These calculated values have been blurred a little, so none is exact

[approximate r2SCAN] monoclinic ZrO2, Zr-vacancy-assisted migration of Zr-site Ge, q = -4: ΔEm ([0 0 1] direction) = 2.94 eV
[approximate r2SCAN] bixbyite Sc2O3, migration of the N interstitial, q = +3: 3D migration barrier = 0.67 eV
[approximate r2SCAN] hexagonal La2O3, migration of the H interstitial, q = +1: migration energy barrier Em parallel to the (0 0 1) plane = 0.48 eV
[approximate HSE06] β-Ga2O3, migration of the Br interstitial, q = +1: ΔEm ([0 1 0] direction) = 0 eV